Surrogate-model predictions

Formula, Symmetry, System, Functional, Remark, Result
C, Fd-3m, Au on C's site next to N on C's site, ML-HSE, shallow levels aren't counted, (0/-1) charge transition level above the VBM 2.6 eV
polar orthorhombic hafnium(IV) oxide, Pca21, pair made of a silicon-on-hafnium substitution and a scandium-on-hafnium substitution (Si_Hf–Sc_Hf), estimated HSE, -, pairing energy for neutral pair from neutral constituents (isolated defects minus complex) 0.62 eV
zinc-blende gallium monoarsenide, F-43m, pair made of a tin-on-gallium substitution and a selenium-on-arsenic substitution (Sn_Ga–Se_As), ML-estimated HSE, -, pairing energy for Se_As^+1 + Sn_Ga^+1 → (Se_As-Sn_Ga)^+2 (isolated defects minus complex) -0.48 eV
alpha-gallium mononitride, -, pair made of an yttrium-on-gallium substitution and a silver-on-gallium substitution (Y_Ga–Ag_Ga), surrogate HSE, -, pairing energy for Ag_Ga^0 + Y_Ga^0 → (Ag_Ga-Y_Ga)^0 (isolated defects minus complex) 0.11 eV
Al2O3, C2/m, "Ni migration by the interstitial mechanism, θ-phase, charge +1", ML-predicted r²SCAN, -, migration barrier 0.15 eV
InGaAs2, P-4m2, "hafnium diffusing interstitially, ordered zinc-blende, charge state +2", estimated r²SCAN, -, migration barrier 1.15 eV
wurtzite aluminium nitride, -, pair made of a titanium-on-aluminum substitution and a bromine-on-nitrogen substitution (Ti_Al–Br_N), estimated HSE, shallow levels aren't counted, (+2/+1) charge transition level above the VBM 3.39 eV
zirconium(IV) silicate, I41/amd, "tin diffusing interstitially, zircon-type, charge state +4", surrogate r²SCAN, -, migration barrier 1.22 eV
zirconium(IV) oxide, P42/nmc, "indium diffusing interstitially, tetragonal, charge state +1", surrogate HSE, -, migration barrier 1.36 eV
β-Ga2O3, C2/m, "Li on Ga's site next to interstitial vanadium (V, which isn't a vacancy)", ML-predicted HSE, shallow levels aren't counted, (+3/+2) charge transition level above the VBM 0.38 eV
beta-trisilicon tetranitride, P63/m, pair made of a silicon vacancy and a boron-on-silicon substitution (V_Si–B_Si), ML-HSE, -, pairing energy for neutral pair from neutral constituents (isolated defects minus complex) 1.29 eV
diamond cubic Si, Fd-3m, interstitial Be next to interstitial F, ML-HSE, shallow levels aren't counted, (+1/-1) charge transition level below the CBM 0.1 eV
4H-carborundum, P63mc, pair made of a germanium-on-silicon substitution and an aluminum-on-carbon substitution (Ge_Si–Al_C), ML-predicted HSE, shallow levels aren't counted, (+1/0) charge transition level above the VBM 0.85 eV
3C-gallium monophosphide, -, pair made of nitrogen in an interstitial position and an indium-on-gallium substitution (N_i–In_Ga), estimated HSE, -, pairing energy for neutral pair from neutral constituents (isolated defects minus complex) 0.07 eV
low quartz (silicon(IV) oxide), -, pair made of a silicon vacancy and a tin-on-silicon substitution (V_Si–Sn_Si), ML-HSE, -, pairing energy for Sn_Si^0 + V_Si^0 + h⁺ → (Sn_Si-V_Si)^+1 (isolated defects minus complex) 2.55 eV
hexagonal La2O3, P-3m1, C on La's site next to interstitial Cr, ML-HSE, -, pairing energy for C_La^-4 + Cr_i^0 → (C_La-Cr_i)^-4 (isolated defects minus complex) 2.6 eV
indium monophosphide, F-43m, "chromium diffusing interstitially, zinc-blende, charge state 0", ML-estimated r²SCAN, -, migration barrier 0.78 eV
titanium(IV) oxide, P42/mnm, "molybdenum diffusing interstitially, rutile, charge state +2", ML-r²SCAN, -, migration barrier 1.81 eV
alpha-BeO, -, Ag on Be's site next to P on Be's site, estimated HSE, shallow levels aren't counted, (0/-2) charge transition level above the VBM 7.03 eV
wurtzite zinc monoxide, -, pair made of lithium in an interstitial position and hydrogen in an interstitial position (Li_i–H_i), ML-estimated HSE, -, pairing energy for EF at midgap (isolated defects minus complex) -0.34 eV
rutile GeO2, P42/mnm, Li on Ge's site next to O on Ge's site, estimated HSE, shallow levels aren't counted, (+1/0) charge transition level below the CBM 2.85 eV
bixbyite In2O3, Ia-3, Se on O's site next to a vacancy of In, ML-HSE, -, pairing energy for Se_O^+1 + V_In^0 → (Se_O-V_In)^+1 (isolated defects minus complex) 4.87 eV
ZnTe, F-43m, Be on Zn's site next to interstitial H, ML-HSE, -, pairing energy for neutral pair from neutral constituents (isolated defects minus complex) 0.33 eV
BN, F-43m, "La migration by the interstitial mechanism, zinc-blende, charge +3", ML-r²SCAN, -, migration barrier 2.92 eV